ML estimates.

| compound | space group | theory | result |
|---|---|---|---|
| orthorhombic GaPt$_2$Sc | Cmcm, orthorhombic | ML-r²SCAN | bare plasma frequency ω$_{pl}$ 4.4 eV |
| rhombohedral KFe$_3$Se$_8$ | R-3m, rhombohedral | ML-r2SCAN+rVV10 | bare plasma frequency ω$_{pl}$ 1.8 eV |
| monoclinic IrMn$_3$Zr$_4$ | P2/m, monoclinic | ML-r²SCAN | bare plasma frequency ω$_{pl}$ 2.4 eV |
| tetragonal SnZn$_3$Ni$_4$ | I4/mmm, tetragonal | ML-r²SCAN | bare plasma frequency ω$_{pl}$ 6.1 eV |
| trigonal GeSb$_2$Pd$_{13}$Pt$_3$ | P3m1, trigonal | ML-r²SCAN | bare plasma frequency ω$_{pl}$ 3.3 eV |
| TeMg2AgTm4 | R-3m | ML-r²SCAN | bare plasma frequency ω$_{pl}$ 3.0 eV |
| orthorhombic CuFeGaZr$_6$RaP$_3$ | Amm2, orthorhombic | ML-r²SCAN | bare plasma frequency ω$_{pl}$ 2.1 eV |
| PdAu6Zn | I4/mmm | ML-r²SCAN | bare plasma frequency ω$_{pl}$ 7.2 eV |
| orthorhombic NbGe | P2$_1$2$_1$2$_1$, orthorhombic | ML-r²SCAN | bare plasma frequency ω$_{pl}$ 2.4 eV |
| cubic RuMg | Pm-3m, cubic | ML-r2SCAN, from the Fermi surface | ⟨ω$_p$⟩ 7.1 eV |
| tetragonal Sn$_2$Mn$_2$Th | I4/mmm, tetragonal | ML-r²SCAN | bare plasma frequency ω$_{pl}$ 1.7 eV |
| hexagonal Mg$_3$ZnSr$_2$ | P6$_3$/mmc, hexagonal | ML-r²SCAN | bare plasma frequency ω$_{pl}$ 3.8 eV |
| HfZr2P | Cmc21 | ML-r²SCAN | unscreened plasma frequency ω$_p$ from the r²SCAN functional 2.3 eV |
| monoclinic Mn$_2$Sb (dimanganese antimonide) | P2$_1$/c, monoclinic | ML-r²SCAN | bare plasma frequency ω$_{pl}$ 1.6 eV |
| orthorhombic Rh$_3$Pt$_{10}$Cu$_9$Zn$_2$ | P2$_1$2$_1$2$_1$, orthorhombic | ML-r²SCAN | bare plasma frequency ω$_{pl}$ 3.5 eV |
| trigonal Ir$_5$Nb$_3$Mn$_8$ZrY | P-31m, trigonal | ML-r²SCAN | bare plasma frequency ω$_{pl}$ 1.8 eV |
| orthorhombic Ca$_2$Te$_3$ | Cmce, orthorhombic | ML-r²SCAN | bare plasma frequency ω$_{pl}$ 4.1 eV |
| NbPdTe2 | P21/c | ML-r2SCAN+rVV10 | bare plasma frequency ω$_{pl}$ 1.5 eV |
| Y15Ni8B24Pd10Pb6 | P-6 | ML-r²SCAN | bare plasma frequency ω$_{pl}$ 2.0 eV |
| MoNiS2 | I4/mmm | ML-r²SCAN | bare plasma frequency ω$_{pl}$ 1.7 eV |
| hexagonal AuPdCu$_{13}$Zn$_6$ | P6$_3$mc, hexagonal | ML-r²SCAN | bare plasma frequency ω$_{pl}$ 6.0 eV |
| hexagonal IrTi$_6$As$_2$ | P-62m, hexagonal | ML-r²SCAN | bare plasma frequency ω$_{pl}$ 2.8 eV |
| Nb4RhOs3 | P63/mmc | ML-r²SCAN | bare plasma frequency ω$_{pl}$ 4.4 eV |
| monoclinic NiZr$_2$Si | P2$_1$/m, monoclinic | ML-r²SCAN | bare plasma frequency ω$_{pl}$ 3.3 eV |
| tetragonal Pd$_5$ScP | P4/mmm, tetragonal | ML-r²SCAN | bare plasma frequency ω$_{pl}$ 3.1 eV |
| monoclinic Ga$_2$Mn$_8$Ti$_5$Zr$_6$Ge | P2/c, monoclinic | ML-r²SCAN | bare plasma frequency ω$_{pl}$ 1.5 eV |
| orthorhombic Fe$_4$Al$_{13}$Si$_6$ | F222, orthorhombic | ML-r2SCAN, from the Fermi surface | ⟨ω$_p$⟩ 1.6 eV |
| orthorhombic Be$_{12}$RuBa | Pca2$_1$, orthorhombic | ML-r²SCAN | bare plasma frequency ω$_{pl}$ 2.8 eV |
| Br3Sn3S8 | R-3m | ML-r²SCAN | bare plasma frequency ω$_{pl}$ 1.4 eV |
| tetragonal Ga$_9$Fe$_2$V | P4/mmm, tetragonal | ML-r²SCAN | bare plasma frequency ω$_{pl}$ 2.2 eV |
| tetragonal NiCaAsN | P4/nmm, tetragonal | ML-r²SCAN | bare plasma frequency ω$_{pl}$ 3.2 eV |
| trigonal Ge$_3$As$_2$Te$_6$ | P-3, trigonal | ML-r2SCAN+rVV10 | bare plasma frequency ω$_{pl}$ 0.7 eV |